Compound  Symmetry  Method  Elastic constant (C11) [GPa]
Ir<sub>2</sub>Be  I4/mmm  ML-r²SCAN  517
ScPtZn<sub>3</sub>  Pm-3m  ML-r²SCAN  171
ordered ZnSe<sub>0.8</sub>S<sub>0.2</sub>  P6<sub>3</sub>/m  ML-r2SCAN+rVV10  103
V<sub>4</sub>GaSiN<sub>2</sub>  P-6m2  ML-r²SCAN  297
Mg<sub>8</sub>WIn<sub>2</sub>  Immm  ML-r²SCAN  88
Ti<sub>16</sub>V<sub>3</sub>RhO<sub>4</sub>  P4/nmm  ML-r²SCAN  260
Ti<sub>6</sub>Mn<sub>15</sub>W<sub>9</sub>C<sub>5</sub>  P-62m  ML-r²SCAN  373
Pd<sub>5</sub>Y<sub>3</sub>  I4/mcm  ML-r²SCAN  156